Surrogate-model predictions for real and hypothetical materials.

According to ML-HSE, a F-on-O substitution in Bi3O2S3 (space group I4/mmm) (remark: further charges may be stable) has a trap level Et − Ev (+1/0) of 0.83 eV.
At the ML-HSE level, interstitial C in C7H7Cl2N (space group P21/c) (remark: further charges may be stable) shows a trap level Et − Ev (+1/0) of 1.37 eV.
At the ML-HSE level, a Sb-on-Ge substitution in SrGa2Ge2O8 (space group P21/c) (remark: further charges may be stable) shows a trap level Et − Ev (+1/0) of 3.68 eV.
At the ML-DD-RSH-CAM level, a N vacancy defect in Ca2ZnN2 (space group C2/m) (remark: further charges may be stable) shows a trap level Et − Ev (+1/0) of 1.95 eV.